Predictions of a model fitted to DFT for known or invented materials (not first-principles results)

According to ML-r2SCAN+rVV10 with HSE06 band edges, beryllium(0001) on lithium chloride (110) has an electron barrier of 4.82 eV.

At the ML-r2SCAN+rVV10 with HSE06 band edges level, osmium(0001) on rutile-type silica(100) shows an electron barrier of 3.04 eV.

At the ML-r2SCAN+rVV10 with HSE06 band edges level, Pb(111) on Sr-ended SrHfO3(010) (orthorhombic perovskite structure) shows an electron barrier of 2.75 eV.

At the ML-r2SCAN+rVV10 with HSE06 band edges level, CoAl(110) on Y2Si2O7(111) (thortveitite structure) shows an electron barrier of 2.35 eV.

According to ML-r2SCAN+rVV10 with HSE06 band edges, antimony(0001) on lithium fluoride (001) has an electron barrier of 6.32 eV.

At the ML-r2SCAN+rVV10 with HSE06 band edges level, CuAu(101) on Ca-terminated calcium zirconate (010) shows an electron barrier of 2.45 eV.

According to ML-r2SCAN+rVV10 with HSE06 band edges, hafnium(0001) on gallium phosphate (011̄2) has an electron barrier of 2.07 eV.

According to ML-r2SCAN+rVV10 with HSE06 band edges, silver(111) on α-cristobalite-type silica(111) has an electron barrier of 4.79 eV.

At the ML-r2SCAN+rVV10 with HSE06 band edges level, Cu(001) on NaTaO3(120) (orthorhombic perovskite structure) shows an electron barrier of 0.11 eV.

According to ML-r2SCAN+rVV10 with HSE06 band edges, chromium(110) on calcium carbonate (101̄4) has an electron barrier of 2.88 eV.

At the ML-r2SCAN+rVV10 with HSE06 band edges level, rhodium(001) on corundum-type alumina(011̄2) shows an electron barrier of 4.49 eV.

According to ML-r2SCAN+rVV10 with HSE06 band edges, indium(101) on gallium phosphate (011̄2) has an electron barrier of 2.28 eV.

According to ML-r2SCAN+rVV10 with HSE06 band edges, zirconium(0001) on boron oxide (011̄1) has an electron barrier of 3.11 eV.

According to ML-r2SCAN+rVV10 with HSE06 band edges, CuAu(101) on LiCl(001) (rock salt structure) has an electron barrier of 4.33 eV.

According to ML-r2SCAN+rVV10 with HSE06 band edges, antimony(0001) on Sr-terminated strontium zirconate (101) has an electron barrier of 3.15 eV.

According to ML-r2SCAN+rVV10 with HSE06 band edges, aluminum(001) on TiO2-terminated strontium titanate (001) has an electron barrier of 0.05 eV.

According to ML-r2SCAN+rVV10 with HSE06 band edges, Fe(110) on Sr-ended SrZrO3(101) (orthorhombic perovskite structure) has an electron barrier of 1.34 eV.

According to ML-r2SCAN+rVV10 with HSE06 band edges, thallium(0001) on TiO2-terminated strontium titanate (001) has an electron barrier of 0.17 eV.

According to ML-r2SCAN+rVV10 with HSE06 band edges, Tl(0001) on Ta3N5(011) (pseudobrookite structure) has an electron barrier of 0.00 eV.

According to ML-r2SCAN+rVV10 with HSE06 band edges, aluminum(001) on Sr-terminated strontium stannate (010) has an electron barrier of -0.23 eV.

According to ML-r2SCAN+rVV10 with HSE06 band edges, Hf(0001) on SiO2(111) (α-cristobalite structure) has an electron barrier of 3.68 eV.

At the ML-r2SCAN+rVV10 with HSE06 band edges level, zirconium(0001) on niobium pentoxide (110) shows an electron barrier of 0.30 eV.

According to ML-r2SCAN+rVV10 with HSE06 band edges, cobalt(0001) on Sr-terminated strontium zirconate (010) has an electron barrier of 1.76 eV.

According to ML-r2SCAN+rVV10 with HSE06 band edges, potassium(110) on lanthanum phosphate (010) has an electron barrier of 1.87 eV.